* Cu$_4$Ge$_2$Mo$_2$O$_{16}$Zr (Cc, no. 9): ML-r2SCAN, quasi-harmonic to first order r²SCAN orientation-averaged coefficient of linear thermal expansion at 300 K 7.0 ppm/°C
* ErTaB2Rh6 (No. 166): ML-r2SCAN+rVV10 α$_V$/3 at 300 K 7.5 ppm/°C
* CNiY (Pmmm, no. 47): ML-r2SCAN, quasi-harmonic to first order r²SCAN orientation-averaged coefficient of linear thermal expansion at 300 K 7.1 ppm/°C
* RuRhB2 (Pmmn): ML-r2SCAN, quasi-harmonic to first order r²SCAN orientation-averaged coefficient of linear thermal expansion at 300 K 6.3 ppm/°C
* MnSr$_2$Te$_3$ (Pnma, no. 62): ML-r²SCAN α$_V$/3 at 300 K 16.2 ppm/°C
* sulfuryl fluoride (SO$_2$F$_2$) (P2$_1$/c, no. 14): ML-r2SCAN+rVV10, quasi-harmonic to first order r²SCAN orientation-averaged coefficient of linear thermal expansion at 300 K 29.4 ppm/°C
* LiZn$_3$ (Pm$\bar{3}$m, no. 221): ML-r2SCAN, quasi-harmonic to first order r²SCAN orientation-averaged coefficient of linear thermal expansion at 300 K 27.5 ppm/°C
* behierite (tantalum borate): ML-r2SCAN, quasi-harmonic to first order r²SCAN orientation-averaged coefficient of linear thermal expansion at 300 K 2.9 ppm/°C